Estimates, from a fitted model

Columns: ML-estimated highest phonon frequency [cm⁻¹]; ML-estimated modulus of compression [GPa]; ML-estimated melting point [K]; ML-estimated shear modulus [gigapascals]; ML-estimated formation enthalpy per atom [eV/at.]
SrP2S6, 600 28 1009 13 -0.85
CuSe2F, 330 40 621 17 -0.66
YAlH6, 1700 59 984 45 -0.29
K2P3, 520 20 908 11 -0.52
Ca2CdWS6, 440 48 1249 21 -1.29
Cu0.04Au0.96SbTe, 160 39 843 22 -0.11
CaB4, 1200 150 2603 100 -0.44
CdGa2I8, 220 12 569 6.7 -0.63